Values estimated by a neural network for possibly hypothetical materials (not calculations):

compound; space group; theory; ideal solar conversion efficiency of a 0.5 micron thick PV cell without phonon-assisted absorption [%]
rhombohedral Nb3Sb(PO4)6; R3; ML-r²SCAN shifted to the HSE06 gap; 4.3
triclinic Zr2H16N4O18Si2U2; P-1; ML-r²SCAN+rVV10 shifted to the HSE06 gap; 0.0
monoclinic Li2Pb3ThO6; C2/m; ML-r²SCAN+rVV10 shifted to the HSE06 gap; 2.4
CaPd7Br14F2; Cm; ML-r²SCAN shifted to the HSE06 gap; 20.1
tetragonal strontium hexafluoroaurate(V) (SrAu2F12); P-4m2; ML-r²SCAN+rVV10 shifted to the HSE06 gap; 0.1
tetragonal GeNS3; P-421m; ML-r²SCAN shifted to the HSE06 gap; 9.4
orthorhombic BaTb2NiO5; Immm; ML-r²SCAN+U shifted to the HSE06 gap; 0.0
orthorhombic Sc2B2TeMoO10; Pbca; ML-r²SCAN shifted to the HSE06 gap; 0.8
orthorhombic Rb6NaLi2Ag3Se6; Imm2; ML-r²SCAN+rVV10 shifted to the HSE06 gap; 12.6
monoclinic Tl2OsCl4F2; C2/m; ML-r²SCAN+rVV10 shifted to the HSE06 gap; 10.2
monoclinic K2Li2GeSe4; C2/m; ML-r²SCAN+rVV10 shifted to the HSE06 gap; 11.0
triclinic C17H13Cl2NO4; P-1; ML-r²SCAN+rVV10 shifted to the HSE06 gap; 1.6
RbLiZrS3; Cmcm; ML-r²SCAN+rVV10 shifted to the HSE06 gap; 13.6
AgMgBeAlTe4; I-4; ML-r²SCAN+rVV10 shifted to the HSE06 gap; 5.8
monoclinic rubidium metatitanate (Rb2TiO3); C2/c; ML-r²SCAN shifted to the HSE06 gap; 0.0
monoclinic MgHg(WO4)2; C2/m; ML-r²SCAN shifted to the HSE06 gap; 0.0
orthorhombic CsNaGeF6; Pnma; ML-r²SCAN shifted to the HSE06 gap; 0.0
trigonal AcAl2Cu5WO10; P312; ML-r²SCAN shifted to the HSE06 gap; 10.6
monoclinic GdDyTe2Br2; P21/c; ML-r²SCAN+rVV10 shifted to the HSE06 gap; 16.2
tetragonal In2Te2S; I41md; ML-r²SCAN+rVV10 shifted to the HSE06 gap; 19.4
tetragonal La2ThN2Te2; I4/mmm; ML-r²SCAN shifted to the HSE06 gap; 19.7
CaTiSb2O6; P1; ML-r²SCAN+U shifted to the HSE06 gap; 0.2
monoclinic HfFeRhAl; P21; ML-r²SCAN shifted to the HSE06 gap; 27.1
RuCa2S4; P-1; ML-r²SCAN shifted to the HSE06 gap; 29.2